The following values are all machine-learning estimates of the named functional's results, rather than calculations or measurements. Some random noise has been added.

What does estimated HSE06 give for the binding energy (cost of moving the two defects far apart, all species neutral) of interstitial Mo in the first coordination shell of the Ti_Si substitutional defect in silicon? about 1.8 eV.
If estimated HSE06 is used for Ti on a host lattice site as a nearest neighbour of interstitial S in Ge, the resulting pair binding strength (energy by which the neutral pair lies below its separate neutral constituents) is 1.3 eV.
Note that the estimated r2SCAN segregation energy (minimum dopant energy over interface sites minus its energy within the semiconductor) for an extra F atom between lattice sites at the buried interface of PdGe-covered Ge(001) (remark: an idealized interface) is -0.7 eV.
This section concerns a single Cr interstitial placed at the Ti (hcp)-on-Ge(110) interface (remark: an idealized interface), whose interface segregation energy in estimated r2SCAN is -3.38 eV.
For a system consisting of the S_i defect at an interface site in the TiB/Si(110) stack (remark: an idealized interface), the estimated r2SCAN segregation energy per atom (most stable interface position minus a position inside the semiconductor) is -2.3 eV.
The estimated r2SCAN value of the interface segregation energy for one Ti atom in an interstitial position at the interface between Pt3Ga (relaxed from COD 1523390) and Si(001) (remark: an idealized interface) is -2.13 eV.
The overall binding energy for a complex of one vacancy and one Zn and two C on adjoining lattice sites in Ge (remark: all defects neutral), according to estimated HSE06, is 1.1 eV.
Within the estimated HSE06 approximation, the binding energy (drop in energy from two distant neutral defects to one neutral pair) for one Sn atom in place of a host Si atom in the first coordination shell of Mg occupying one Ge site in SiGe, ordered as zinc blende (the real alloy is random) takes the value 0.6 eV.
Estimated r2SCAN+rVV10 | CuAu(101) on TaN(110) (rock salt structure) with an amount of P equivalent to 0.92 ML trapped beneath the film (remark: this method has passed no lab check, and failed one on pairs that react) | work of separation (relaxed separated slabs minus the joined interface, per unit area, with the impurity on its preferred side) | about 1.5 J/m2
Entry for the Se_Si substitutional defect directly beside the O_i defect in Si (Fd-3m): estimated HSE06 binding energy (cost of moving the two defects far apart, all species neutral) = 1.23 eV.
With the estimated r2SCAN functional, the segregation energy (minimum dopant energy over interface sites minus its energy within the semiconductor) for a single P atom replacing Ge placed at the ScAs (rock salt)-on-Ge(111) interface (remark: an idealized interface) works out to -1.0 eV.
For a system consisting of the amorphous ScTaO4/Si(001) heterointerface hosting substitutional Zn (remark: an idealized interface; a learned potential made the glass), the estimated r2SCAN segregation energy (dopant energy at the best interface site minus that inside the semiconductor) is -1.2 eV.
Property: interface segregation energy (lowest-energy interface site minus semiconductor bulk site); system: substitutional Sn on the Si site at the Na (bcc)/Si(001) interface (remark: an idealized interface); estimated r2SCAN value: -1.0 eV.
For the work of adhesion (energy per area to part the interface into relaxed surfaces, leaving the impurity where the energy is lower) of the Zn(0001)-on-molybdenum disilicide-type MoSi2(110) interface carrying 5.7e14 atoms/cm² of C (remark: not checked against measurements), estimated r2SCAN yields 1.4 J/m2.
Within estimated HSE06, the pairing energy (isolated neutral defects minus neutral pair, positive if bound) for the nearest-neighbour configuration of a single Pt interstitial and a single O interstitial in rutile TiO2 comes to 1.97 eV.
With the estimated r2SCAN functional, the bulk-to-interface segregation energy for substitutional B located at the Si(001)/Gd boundary (remark: an idealized interface) works out to about -0.9 eV.
Estimated HSE06 predicts the binding energy (cost of moving the two defects far apart, all species neutral) for a single Au interstitial next to substitutional Li in Ge to be about 3.06 eV.
Next is the TiN(001)/TaN-ended Ta2N(11-21) (ε-Fe2N structure) junction incorporating 9.8 atoms of Cr per square nanometre (remark: this method has passed no lab check, and failed one on pairs that react), where estimated r2SCAN+rVV10 puts the relaxed interfacial work of separation at 3.8 J/m2.
